Estimates, from a fitted model

Lab notebook, p. 12: Hf2Ag3BiTe4S3, ML-estimated ionization energy = 5.8 electron volts